To the reader: each result here is what a machine-learned model estimates the named functional would give, not a calculation or measurement. Some random noise has been added.

Checked the surrogate hybrid DFT (HSE06) binding energy (positive if they attract) (between neutral defects) for the fluorine–hafnium complex (F_P–Hf_i) in indium phosphide InP and got 1.59 eV.
Q: What is the surrogate r2SCAN+rVV10 work of separation after relaxation for NiGe(011) coated with Fe(110), with 4.7 atoms/nm² of carbon at the boundary (remark: this method has passed no lab check, and failed one on pairs that react)? A: 2.6 J m-2.
We report the surrogate hybrid DFT (HSE06) pairing energy (neutral defects, energy released on pairing) for a Zn monovacancy next to W at an interstitial site (V_Zn–Wᵢ) in cubic zinc monoselenide as 4.1 eV.
The binding energy of the complex (positive if bound) for neutral pair from neutral constituents that surrogate hybrid DFT (HSE06) assigns to Bi on Si's site next to Mo on Si's site in diamond cubic Si (Fd-3m) is 1.53 eV.
With exchange and correlation described by surrogate hybrid DFT (HSE06), the trapping energy (energy released when the neutral cluster binds one more neutral interstitial) for the N_i defect attached to the dopant-decorated vacancy ZnV in Ge is about 3.4 eV.
Density functional theory with surrogate DFT (r2SCAN) puts the separation energy per unit area (after relaxation, impurity kept on the side that minimizes the energy) for Ag(111) bonded to rutile-structured GeO$_{2}$(101) with carbon at 1.00 monolayer coverage in between (remark: not checked against measurements) at 0.1 J m-2.
Surrogate DFT (r2SCAN) relaxed adhesion energy (work per area to split the interface, minimized over which surface keeps the impurity) for the Os(0001)/YF$_{3}$(001) boundary decorated with nitrogen impurities at 8.0e14 cm⁻² (remark: not checked against measurements): about 0.2 J m-2.
With exchange and correlation described by surrogate hybrid DFT (HSE06), the association energy (isolated defects minus complex) for neutral pair from neutral constituents for H on Ge's site next to N on Ge's site in diamond-cubic Ge (Fd-3m) is 1.37 eV.
For Y on Ti's site next to Zn on Ti's site in rutile TiO2 (P42/mnm), we find the surrogate hybrid DFT (HSE06) binding energy (positive if they attract) (between neutral defects) to be 0.2 eV.
This section concerns diamond cubic silicon (#227) containing boron at an interstitial site attached to a monovacancy with three Se substituted in its first shell (remark: all defects neutral), whose incremental interstitial binding energy in surrogate hybrid DFT (HSE06) is 1.4 eV.
For a H–Hf defect pair (HSi–HfGe) in zinc blende SiGe (F-43m, alloy with ordered site occupancy), surrogate hybrid DFT (HSE06) gives the binding energy (positive if they attract) (between neutral defects) as about 2.5 eV.
In this work, the segregation energy per dopant atom for a substitutional nitrogen atom at the interface that Si(111) forms with Zn (remark: an idealized interface) at the surrogate DFT (r2SCAN) level is about -1.87 eV.
Applied to the N_{i}–Al_{C} complex in diamond (carbon), surrogate hybrid DFT (HSE06) gives the binding energy (positive if they attract) (between neutral defects) as about 2.5 eV.
Note that the surrogate hybrid DFT (HSE06) binding energy (positive if they attract) (between neutral defects) for the C-Cd pair (C_O–Cd_Sn) in α-SnO is 0.4 eV.
With surrogate hybrid DFT (HSE06), the Eb (neutral defects, energy released on pairing) for a defect pair of the Cu interstitial and a S dopant on an As site in cubic boron arsenide is about 0.5 eV.
In this work, the bulk-to-interface transfer energy (dopant energy at the best interface site minus that in the semiconductor) for one nickel atom in an interstitial position where Ru meets Si(110) (remark: an idealized interface) at the surrogate DFT (r2SCAN) level is -1.7 eV.
